These calculated values have been blurred a little, so none is exact

Task: estimate the approximate DFT-HSE06 result for the Ti–F complex (Ti_Si–F_i) in 4H-silicon carbide (space group P6_3mc, hexagonal).
Answer: binding energy (positive if they attract) (Ti_Si(0) + F_i(-1) → Ti_Si–F_i(-1)) 0.46 eV

Q: What does approximate DFT-HSE06 give for the N–Ta complex (N_O–Ta_Hf) in orthorhombic hafnium dioxide (space group Pca2_1, orthorhombic)?
A: The binding energy (positive if they attract) (N_O(0) + Ta_Hf(+1) → N_O–Ta_Hf(+1)) is 0.3 eV.

Task: estimate the approximate DFT-HSE06 result for the Ga–K complex (Ga_Si–K_i) in alpha-quartz silicon dioxide.
Answer: binding energy (positive if they attract) (Ga_Si(-1) + K_i(+1) → Ga_Si–K_i(0)) 1.22 eV

Q: What does approximate DFT-HSE06 give for the Ca–Ca complex (Ca_Al–Ca_Al) in alpha-aluminium oxide (space group R-3c, rhombohedral) (remark: the host may rearrange around Ca_Al–Ca_Al(+2))?
A: The binding energy (positive if they attract) (Ca_Al(+1) + Ca_Al(+1) → Ca_Al–Ca_Al(+2)) is 0.36 eV.